A machine-learned model estimated all of the following values to approximate the stated functional; they are not calculations or measurements. Some random noise has been added.

The ML-hybrid DFT (HSE06) prediction for the defect-defect binding energy of a single Cl adatom taken up by a single Se vacancy in ML WSe$_{2}$ (remark: all defects neutral) is 3.6 eV.
For the work of separation after relaxation of Pd(111) bonded to baddeleyite-structured HfO$_{2}$(111) with Mg at 4.1 atoms per nm² in between (remark: not checked against measurements), ML-DFT (r2SCAN) yields 0.88 J/m².
For reference, the ML-hybrid DFT (HSE06) E<sub>bind</sub> for neutral defects (positive = bound) for a nearest-neighbor Na<sub>i</sub>–C<sub>Ge</sub> pair in diamond-cubic Ge is -0.1 eV.
With ML-DFT (r2SCAN), the work of separation after relaxation for an interface holding B at 5.7 atoms per nm² between Na(110) and TaB(111) (remark: not checked against measurements) is 1.17 J/m².
Result for an Ag–Bi defect pair (Ag_W–Bi_Se) in 2H-WSe2, ML-hybrid DFT (HSE06) level, complex binding energy for neutral defects (> 0 is attractive): about 0.8 eV.
The ML-hybrid DFT (HSE06) prediction for the pair binding energy (neutral pair from neutral constituents, > 0 is attractive) of the Cr_i-Ta_i complex in α-tin monoxide is about 0.6 eV.
In the case of Ni(111) on LiTaO$_{3}$(11$\bar{2}$0) with 1/4 ML of Ti trapped beneath the film (remark: not checked against measurements), the relaxed film-substrate work of separation from ML-DFT (r2SCAN) is 1.6 J/m².
The E_bind (neutral pair from neutral constituents, positive means attraction) obtained with ML-hybrid DFT (HSE06) for zirconium-site cobalt adjacent to the niobium interstitial (Co(Zr)–Nb(i)) in baddeleyite (O2Zr) is about 7.1 eV.
Note on the H interstitial at the Si(111) face beneath a layer of YS (remark: an idealized interface): best-site segregation energy (interface minus semiconductor interior) with ML-DFT (r2SCAN) is -1.34 eV.
